| Crystal | Space group | System | Theory | Remark | Result |
|---|---|---|---|---|---|
| amorphous In82Zr11As7 oxide | - | - | ML-r2SCAN+rVV10 | a learned potential made the glass | Young's modulus 107 GPa |
| Ti$_4$Zn$_2$Se$_3$N$_3$ (510) | C2/m, #12 | - | ML-PBEsol | - | work function 4.0 eV |
| Zr$_5$AlSb$_2$ | I4/mcm, #140 | paired Al-on-Sb and Sb-on-Al antisites, charge: 0 | ML-r2SCAN | - | energy to exchange two nearby atoms 0.9 eV |
| Sr$_2$Si(100)/SiC(100) (F$\bar{4}$3m) heterojunction | - | - | ML-r2SCAN+rVV10 with HSE06 band edges | - | valence offset (film less substrate) 1.2 eV |